Rough figures, taken from calculations and perturbed at random.

Entry for ZnO (10-10) on ZnPdF₆ (01-12): approximate r2SCAN+rVV10 with HSE06 band edges conduction-band offset (ZnO minus ZnPdF₆) = 0.84 eV.
The table lists the approximate r2SCAN+rVV10 with HSE06 band edges conduction-band offset (KN₃ minus SnS) for KN₃ (100) on SnS (100) as about 2.8 eV.
The approximate r2SCAN+rVV10 with HSE06 band edges functional places the conduction-band offset (TeO₂ minus Ba₂ZnAs₂) for TeO₂ (110) on Ba₂ZnAs₂ (110) at 0.85 eV.
Here the conduction-band offset (SrTiO₃ minus SrCuAs) for SrTiO₃ (100) on SrCuAs (10-10) is given by approximate r2SCAN+rVV10 with HSE06 band edges as -0.61 eV.
The conduction-band offset (HfO₂ minus AlF₃) obtained with approximate r2SCAN+rVV10 with HSE06 band edges for Pbca HfO2(001) on R-3c AlF3(01-12) is about -1.84 eV.
